Estimates, from a fitted model

Columns: ML-estimated Young's modulus [GPa]; ML-estimated melting temperature [K]; ML-estimated thermal expansion coefficient α [10⁻⁶/K]; ML-estimated Debye temperature [K]; ML-estimated thermal conductivity [W/(m K)]
Dy₃Ta₀.₂₇Nb₀.₇₃Se₇ 84 1703 12 231 0.70
W3C2 476 2926 6.0 487 21.3
HfTi4GaC4 322 2550 9 625 23.8
CaHfN₄Nb₄ 324 2457 8 487 18.8
Ni₀.₁₅Os₀.₈₅ 539 2724 5.8 447 59
Yb₀.₅Y₁.₅Si₂O₇ 184 2124 4.0 535 4.52
Li0.3Na0.7 5.7 372 59 186 86
ErMnSi₄ 222 1544 11 519 7.9
ZrBeMn 165 1588 10 399 11.4
GaCuC₄S₄ 20.7 798 11 216 2.87
Ti₀.₄₈W₀.₅₂C 518 3123 6.5 684 35.5
Zr₃P₂ 185 2349 9 368 8.5
SrSeS₃ 41.9 866 17 241 1.00
In₃Zr₂C₃N₂ 171 1611 8 374 11.0
Lu₂Hf₂O₇ 245 2651 9 444 1.78
Pd₀.₂Au₀.₈ 100 1311 14 187 198